crystal & space group & system & method & remark & result \\
\hline
C8H2S4F4·2H2O & P21/c & - & ML-r2SCAN+rVV10 & - & me* 4.2 m_0 \\
F-43m BN(110) on R-3 SbI3(0001) & - & - & ML-r2SCAN+rVV10 & this method failed a lab check & work of separation 0.26 J/m² \\
Ta5VPt2 intermetallic & P-4m2 & - & ML-r2SCAN & - & heat of formation -0.45 eV per atom \\
Ag8Ru8O27 & C222 & neutral Ru vacancy, Ru-rich & ML-r2SCAN & - & defect formation energy 4.94 eV \\
V15WFe4 intermetallic & Imma & - & ML-r2SCAN & - & plasma energy 3.88 eV \\
junction between BiScO3 and PbZrxTi1−xO3 (x = 0.25) on LaScO3(001) & - & - & an ML model of a dielectric-dependent hybrid with spin–orbit coupling & this method failed a lab check & conduction band offset of PbZr0.25Ti0.75O3 with respect to BiScO3 -0.80 eV \\
(Sn,Ce)Ox-inserted amorphous SiO2/HfO2 at a cation dose of 10.9×10¹⁴ cm⁻² (50% Sn, 50% Ce) & - & - & ML-r2SCAN & a learned potential made the glass; this method failed a lab check; the HfO2 is largely crystalline & threshold voltage shift -0.309 V \\
Ba2Ir5As4 & C2/m & (100) surface & ML-r2SCAN & - & surface energy per unit area 0.72 J/m² \\
tin scandium zirconium oxide SnSc2ZrO6 & P21 & - & ML-r2SCAN & - & G-modulus 63 GPa \\
magnesium vanadium oxide MgVO2 & P21/c & - & ML-HSE06, on the structure from r2SCAN & - & high-frequency dielectric constant ε∞ 4.16 \\
Cs2Pd2Sn intermetallic & P42/mnm & (101) slab & ML-r2SCAN & - & WF 1.86 eV \\
junction between Al0.6875Ga0.3125As0.5P0.5 and InxAl1−xAs (x = 0.125) on In0.0625Ga0.9375As(001) & - & - & ML-HSE06 with spin–orbit coupling & this method failed a lab check & valence band offset of Al0.6875Ga0.3125As0.5P0.5 with respect to In0.125Al0.875As -0.07 eV \\